A fitted model's guesses for materials that may not exist.

Calculations on trigonal TiTe$_2$(0001) on a cubic SiC$_2$N$_4$(100) substrate with ML-r2SCAN+rVV10 (remark: this method failed a lab check) yield a work of separation of 0.21 J m-2.

With ML-HSE06, we obtain for Cu4Si4P4SeS3 (space group Pm) an estimated E$_g$ of 1.23 eV.

With ML-r2SCAN+rVV10, we obtain for HfPbSe$_4$Tl$_2$ (space group C2/c) a hole effective mass of 0.314 m0.

Calculations on La4ZnN2 (space group Cmcm) with ML-r²SCAN yield an estimated E$_g$ of 0.00 eV.

With ML-r²SCAN, we obtain for BiO$_6$Ra$_2$Tl (space group I4/m) a modulus of rigidity of 47.2 GPa.

Calculations on $\mathrm{Ga_{Ge}}$ in GeMg$_2$P$_4$Sn (space group Pmn2$_1$) with ML-HSE06 (remark: further charges may be stable) yield an acceptor ionization energy (0/-) of 0.18 eV.

Calculations on a S$_3$Sc(001) slab (space group P2$_1$/m) with ML-vdW-DF-cx yield a surface energy of 0.15 J m-2.

Calculations on amorphous Sb7As6Si3S84 with ML-r2SCAN+D3 (remark: a learned potential made the glass) yield an E$_{form}$ of -0.04 eV/atom.

With ML-r2SCAN+U, we obtain for MgHf2B2O8 (space group P321) a bulk modulus B$_0$ of 205 GPa.

With ML-r²SCAN, we obtain for AlBa$_2$O$_5$Y (space group P2$_1$/m) an estimated E$_g$ of 4.10 eV.

Calculations on CrLiS$_4$W (space group Cm) with ML-r²SCAN (remark: without LO-TO splitting) yield a maximum zone-center phonon frequency (no LO-TO splitting) of 430 cm^-1.

Calculations on the interface between NbY and a-HfO$_2$ with ML-r²SCAN (remark: a learned potential made the glass; this method failed a lab check) yield an EWF of 3.30 eV.